# Surrogate-model predictions for known or invented materials

[ML-r²SCAN] tetragonal Cs2AgCdF6 in I4/mmm: electron band mass = 3.6 m0
[ML-r2SCAN+U+rVV10] orthorhombic Sr2Mn3Al5Br25 in Aea2: electron band mass = 4.2 m0
[ML-r²SCAN] monoclinic Rb4GeO4 in P21/c: electron band mass = 0.43 m0
[ML-r2SCAN+rVV10] triclinic Cs4P9Te9 in P-1: electron band mass = 1.58 m0